Approximate values: calculated results with some random noise added.

System: oxygen substituted for phosphorus at the interface of In0.5Al0.5P grown on In0.5Ga0.5P(001) (at a coverage of 1.55 × 10¹⁴ atoms cm⁻²); functional: approximate hybrid DFT (HSE06); E(dopant in In0.5Al0.5P) − E(dopant in In0.5Ga0.5P): -0.8 eV.
The approximate hybrid DFT (HSE06) functional places the partition energy ΔE_part (Si0.5Ge0.5 − Ge) for O as an interstitial at the interface of Si0.5Ge0.5 on Ge(001) (1.55×10¹⁴ per cm²) (remark: the alloy is an ordered stand-in) at about -1.68 eV.
The E(dopant in In0.5Al0.5As) − E(dopant in In0.5Ga0.5As) for B substituting for Al, Ga or In at the In0.5Al0.5As/In0.5Ga0.5As(001) interface (at a coverage of 1.44 × 10¹⁴ atoms cm⁻²), according to approximate hybrid DFT (HSE06), is 0.18 eV.
Estimated solute energy difference (germanium interior minus silicon interior) for the Ge/Si(110) heterojunction with Cl incorporated interstitially at the interface (at a coverage of 1.59 × 10¹⁴ atoms cm⁻²) (remark: another sort of site lies lower) (approximate hybrid DFT (HSE06)): -0.09 eV.
Based on approximate hybrid DFT (HSE06), the partition energy ΔE_part (Si0.5Ge0.5 − Si) for H as an interstitial at the interface of Si0.5Ge0.5 on Si(001) (1.69×10¹⁴ per cm²) (remark: the alloy is an ordered stand-in) is estimated at about 0.15 eV.
Result for substitutional Pb on Ge or Si sites at the Si0.5Ge0.5/Si(001) interface (at a coverage of 1.69 × 10¹⁴ atoms cm⁻²) (remark: the alloy is an ordered stand-in), approximate hybrid DFT (HSE06) level, partition energy ΔE_part (Si0.5Ge0.5 − Si): 0.05 eV.
Entry for Na as an interstitial at the interface of Ge on Si(111) (1.95×10¹⁴ per cm²): approximate DFT (r2SCAN) solute energy difference (germanium interior minus silicon interior) = -0.21 eV.
Property: partition energy ΔE_part (Si0.5Ge0.5 − Si); system: substitutional S on Ge or Si sites at the Si0.5Ge0.5/Si(110) interface (at a coverage of 1.19 × 10¹⁴ atoms cm⁻²) (remark: the alloy is an ordered stand-in); approximate hybrid DFT (HSE06) value: -0.07 eV.
The partitioning energy (bulk Si minus bulk Si0.75Ge0.25) obtained with approximate DFT (r2SCAN) for substitutional C on Ge or Si sites at the Si/Si0.75Ge0.25(001) heterointerface (at a coverage of 1.66 × 10¹⁴ atoms cm⁻²) (remark: the alloy is an ordered stand-in) is about -0.03 eV.
The short answer is that the approximate hybrid DFT (HSE06) solute energy difference (germanium interior minus silicon interior) for zinc substituted for germanium or silicon at the interface of Ge grown on Si(110) (at a coverage of 1.59 × 10¹⁴ atoms cm⁻²) is about -1.04 eV.
Entry for substitutional Tl on Ge or Si sites at the Si0.5Ge0.5/Ge(001) interface (at a coverage of 1.55 × 10¹⁴ atoms cm⁻²) (remark: the alloy is an ordered stand-in): approximate hybrid DFT (HSE06) partition energy ΔE_part (Si0.5Ge0.5 − Ge) = about 0.05 eV.
For tellurium replacing germanium or silicon at the interface between the Ge layer and the Si0.25Ge0.75(001) substrate (at a coverage of 1.59 × 10¹⁴ atoms cm⁻²) (remark: the alloy is an ordered stand-in), we find the approximate hybrid DFT (HSE06) partitioning energy (bulk Ge minus bulk Si0.25Ge0.75) to be 0.0 eV.
Q: What is the approximate DFT (r2SCAN) E(dopant in In0.5Al0.5As) − E(dopant in InP) for Mn_Al or Mn_In at the In0.5Al0.5As/InP(001) interface (at a coverage of 1.43 × 10¹⁴ atoms cm⁻²)? A: about -0.1 eV.
Turning to S_As or S_P at the In0.5Ga0.5P/GaAs(001) interface (at a coverage of 1.56 × 10¹⁴ atoms cm⁻²), the approximate hybrid DFT (HSE06) E(dopant in In0.5Ga0.5P) − E(dopant in GaAs) amounts to about -0.17 eV.
The approximate hybrid DFT (HSE06) prediction for the partition energy ΔE_part (Si0.75Ge0.25 − Si) of substitutional Sb on Ge or Si sites at the Si0.75Ge0.25/Si(110) interface (at a coverage of 1.19 × 10¹⁴ atoms cm⁻²) (remark: the alloy is an ordered stand-in) is -0.04 eV.
Modelling Sn_Al or Sn_Ga at the Al0.5Ga0.5As/GaAs(001) interface (at a coverage of 1.56 × 10¹⁴ atoms cm⁻²) with approximate DFT (r2SCAN), one finds that the E(dopant in Al0.5Ga0.5As) − E(dopant in GaAs) is -0.03 eV.
For Br_i at the Si0.5Ge0.5/Si(111) heterointerface (at a coverage of 1.95 × 10¹⁴ atoms cm⁻²) (remark: another sort of site lies lower; the alloy is an ordered stand-in), we find the approximate DFT (r2SCAN) partition energy ΔE_part (Si0.5Ge0.5 − Si) to be about -0.34 eV.
